Surrogate-model predictions

ML-predicted r2SCAN+rVV10 gives Fm-3m GdSb(100) on P212121 BaSiO3(001) (remark: this method failed a lab check: work of separation) a work of interfacial separation of 1 J m-2.
ML-predicted r2SCAN+rVV10 gives Fm-3m ZrB12(110) on P4132 Ta3Al2C(110) a work of interfacial separation of 4.4 J m-2.